Machine-learning estimates for known or invented materials (not first-principles results).

We ran ML-r2SCAN on a dilute Cu dopant in hexagonal Ag (P63/mmc, no. 194) and found that its solution enthalpy referenced to the pure solute element is 0.44 eV.
When the (10-1) surface of monoclinic VCd2CuAsO8 (C2/m, no. 12) (from the bulk band edges) is calculated with ML-r2SCAN, the ionization potential (IP) is 6.54 eV.
We ran ML-r2SCAN on triclinic La7Ta3S4O30 (P-1, no. 2) and found that its E_form is -2.93 eV/atom.
When a film of Pt3Sn(111) on baddeleyite-type HfO2(111) is calculated with ML-r²SCAN+rVV10 (remark: this method failed a lab check), the work of interfacial separation per unit area is 1.00 J/m2.